ML estimates for materials that may not exist (not calculations):

Calculations on NbPt3 (No. 139) with ML-PBEsol yield a ρ(300 K) of 14.9 μΩ·cm. With ML-r²SCAN, we obtain for CuInZn2 (No. 225) a ρ(300 K) of 8.9 μΩ·cm. Calculations on LaAgIn4 (Cmcm) with ML-r²SCAN yield a ρ(300 K) of 31.4 μΩ·cm. With ML-r²SCAN, we obtain for Ta4CN (No. 164) a ρ(300 K) of 17.1 μΩ·cm.